Estimated by a model fitted to DFT

| Crystal | Symmetry | System | Functional | Result |
|---|---|---|---|---|
| tetragonal SrTiO3 | I4/mcm | substitutional nickel on the strontium sublattice paired with titanium on the oxygen site | surrogate HSE06 | stabilization energy of the pair in Ni_Sr(-1) + Ti_O(0) → Ni_Sr–Ti_O(-1) 1.67 eV |
| SiGe, ordered as zinc blende (the real alloy is random) | - | Sn substituting for Ge immediately neighbouring Ag on the Si sublattice | ML-estimated HSE06 | binding energy (positive if they attract) (Ag_Si(+1) + Sn_Ge(0) → Ag_Si–Sn_Ge(+1)) 0.2 eV |
| diamond-cubic Ge | - | B_Ge-Cr_i pair | surrogate HSE06 | binding energy (positive if they attract) (Fermi level at mid-gap) 0.44 eV |
| α-quartz SiO2 | - | Y at a site normally held by Si with the Li-on-Si substitution as its nearest neighbour | ML-HSE06 | binding energy (positive if they attract) (Li_Si(0) + Y_Si(0) → Li_Si–Y_Si(0)) 3.28 eV |
| 2H-MoS2 | P63/mmc | substitutional N on the S site paired with an extra Cr atom between lattice sites at nearest-neighbour distance | ML-predicted HSE06 | complex binding energy for total charge +1 1.49 eV |
| wurtzite AlN | P63mc | Te on N's site next to interstitial vanadium (V, which isn't a vacancy) | ML-predicted DFT-HSE06 | association energy for neutral pair from neutral constituents (positive = bound) 1.41 eV |
| zinc-blende GaAs | F-43m | Fe_Ga-Mo_Ga complex | surrogate HSE06 | binding energy when E_F lies at the valence band's top 0.16 eV |
| Si | - | vanadium in an interstitial position adjacent to substitutional In | estimated HSE06 hybrid DFT | binding energy Eb (In_{Si} (q = -1) + vanadiumᵢ (q = +2) → (In_{Si}–vanadiumᵢ) (q = +1), positive means attraction) 1.12 eV |